These calculated values have been blurred a little, so none is exact

HfZrO4 (Pc), Si on Hf's site next to W on Hf's site, an ordered alloy by approximate HSE06 → binding energy (positive if they attract) (Si_Hf(0) + W_Hf(0) → Si_Hf–W_Hf(0)) 0.06 eV
zinc blende gallium arsenide (F-43m, No. 216), Si_As–In_Ga by approximate HSE06 (remark: In_Ga–Si_As(0) may not be converged) → binding energy (positive if they attract) (between neutral defects) 0.17 eV
diamond cubic Si (Fd-3m), C on Si's site next to interstitial O by approximate HSE06 → binding energy (positive if they attract) (Fermi level at mid-gap) 0.5 eV
InGaZnO4 (IGZO) (P2/m, No. 10), H_i–V_Zn, an ordered alloy by approximate HSE06 → binding energy (positive if they attract) (v_Zn(-2) + H_i(+1) → v_Zn–H_i(-1)) 2.29 eV
monoclinic hafnium oxide, N_O–C_O by approximate HSE06 (remark: the host may rearrange around C_O–N_O(+5); the host may rearrange around C_O(+6); C_O(+6) may not be converged; a level of C_O–N_O may be missing) → binding energy (positive if they attract) (C_O(+6) + N_O(-1) → C_O–N_O(+5)) 3.35 eV
bixbyite In2O3 (Ia-3), C on O's site next to interstitial F by approximate HSE06 (remark: C_O–F_i(+2) can rearrange into a lower defect; F_i can rearrange into a lower defect) → binding energy (positive if they attract) (between neutral defects) 2.29 eV
rhombohedral lanthanum aluminate, Mg_Al–Mg_Al by approximate HSE06 (remark: the host may rearrange around Mg_Al–Mg_Al(0)) → binding energy (positive if they attract) (between neutral defects) 0.32 eV
alpha-gallium nitride, V_Ga–Al_Ga by approximate HSE06 → binding energy (positive if they attract) (Fermi level at the valence band's top) -0.19 eV
θ-alumina (C2/m, No. 12), Au_i diffusion, q = -1 by approximate r²SCAN (remark: In r2SCAN a form with the displaced host atom further from the guest, or the host further rearranged, lies up to 0.5 eV below the lowest compact form) → migration barrier (along [0 1 0]) 0.95 eV
bcc molybdenum (Im-3m, No. 229), molybdenum-vacancy-assisted migration of molybdenum-site titanium by approximate r²SCAN → migration barrier (in all three dimensions) 1.38 eV
cubic yttrium oxide, Si_Y–Hf_Y by approximate HSE06 → binding energy (positive if they attract) (Hf_Y(+1) + Si_Y(+1) → Hf_Y–Si_Y(+2)) 0.04 eV
α-quartz SiO2 (P3221), F on O's site next to Sn on Si's site by approximate HSE06 → transition level above valence band (+1/0) 3.24 eV